Approximate values: calculated results with some random noise added.

If you need the conduction band step from Si to GaP for the GaP/Si(001) heterointerface, approximate r2SCAN gives about 0.20 eV.
Density functional theory with approximate r2SCAN+rVV10 with HSE06 band edges puts the valence band step from BeO to Ga<sub>2</sub>O<sub>3</sub> for the rhombohedral Ga<sub>2</sub>O<sub>3</sub>(10-11)/hexagonal BeO(10-10) heterojunction at about 0.3 eV.
When an yttrium dopant on an aluminum site paired with an oxygen self-interstitial in sapphire (alumina) is treated with approximate r2SCAN, the binding energy of the complex (Y<sub>Al</sub><sup>×</sup> + O<sub>i</sub><sup>×</sup> → (Y<sub>Al</sub>–O<sub>i</sub>)<sup>×</sup>, isolated defects minus complex) is about 0.7 eV.
In the approximate HSE06 description of antisite boron on the nitrogen sublattice paired with a nitrogen vacancy in hexagonal boron nitride, the binding energy of the complex (neutral pair from neutral constituents, isolated defects minus complex) is 2.03 eV.
The table lists the approximate HSE06 binding energy of the complex (neutral pair from neutral constituents, isolated defects minus complex) for a calcium dopant on an aluminum site paired with a sulfur dopant on a nitrogen site in wurtzite aluminum nitride as 5.31 eV.
Note on a boron dopant on an aluminum site paired with an aluminum vacancy in w-aluminum nitride (remark: B_Al–v_Al(+3) can rearrange into a lower defect; the host may rearrange around B_Al–v_Al(+3); B_Al–v_Al can rearrange into a lower defect): E<sub>c</sub> − ε(3+/1+) with approximate HSE06 is about 5.28 eV.
Next is a nitrogen dopant on an oxygen site paired with a silicon dopant on an indium site in bixbyite indium oxide (Ia-3) (remark: the host may rearrange around N_O–Si_In(+2)), where approximate HSE06 puts the metastable E<sub>c</sub> − ε(2+/1+) at 1.26 eV.
Method: approximate r2SCAN; property: E<sub>rel</sub> (lowest found at r = 4.76 Å, q = +2, zero at the nearest pair); structure: a fluorine dopant on an oxygen site paired with a fluorine dopant on an oxygen site in HZO (Pc, ordered arrangement of the alloy atoms); value: about -0.2 eV.
For F on N's site next to Li on Ga's site in wurtzite GaN (P63mc), the binding energy of the complex (neutral pair from neutral constituents, isolated defects minus complex) at the approximate HSE06 level of theory is about 6.64 eV.
For reference, the approximate HSE06 ε(0/1-) − E<sub>v</sub> for a hafnium dopant on an aluminum site paired with a sulfur dopant on a nitrogen site in 2H-aluminum nitride (remark: at or just beyond a band edge in HSE06) is about 5.87 eV.
If you need the ε(1+/0) − E<sub>v</sub> for Ga on Si's site next to interstitial K in α-quartz SiO2 (P3221), approximate HSE06 gives about 0.90 eV.
At the approximate HSE06 level, the metastable E<sub>c</sub> − ε(0/1-) for an aluminum dopant on a zinc site paired with a zinc vacancy in IGZO (P2/m, ordered arrangement of the alloy atoms) is 1.88 eV.
Applied to Pd migration by the interstitial mechanism in TiO2 (P42/mnm, rutile, charge +2), approximate r2SCAN gives the migration energy along [0 0 1] as 0.8 eV.
